Machine-learning estimates, not calculations

Compound  Theory  Remark  Result
N-terminated Ta₂N(0001) covered by Re(0001)  surrogate r²SCAN+rVV10  this method has passed no lab check, and failed one on pairs that react  reversible work per unit area to separate the interface into two free surfaces 3.58 J/m^2
TaB₂(0001)/Pd₇Se₄(110) interface  surrogate r²SCAN+rVV10  -  work per unit area to separate the interface into two free surfaces 3.91 J/m^2
Be(0001)/NaInS₂(101̄1) interface  surrogate r²SCAN+rVV10  this method failed a lab check: work of separation  work per unit area to separate the interface into two free surfaces 0.5 J/m^2
P4/nmm Ta2Se(001) on Pm-3m HfRu(100)  surrogate r²SCAN+rVV10  -  work per unit area to separate the interface into two free surfaces 2.5 J/m^2
Ta(110)/Pd(110) interface  surrogate r²SCAN+rVV10  -  work per unit area to separate the interface into two free surfaces 5.43 J/m^2
LaRu₂(110)/Cu₃NbSe₄(110) interface  surrogate r²SCAN+rVV10  this method failed a lab check: work of separation  work per unit area to separate the interface into two free surfaces 2.37 J/m^2
P63/mcm Sc5Ge3(0001) on P63mc ZnS(0001)A  surrogate r²SCAN+rVV10  this method failed a lab check: work of separation  work per unit area to separate the interface into two free surfaces 2.22 J/m^2
LaCd(110)/CoSi₂(110) interface  surrogate r²SCAN+rVV10  -  work per unit area to separate the interface into two free surfaces 3.22 J/m^2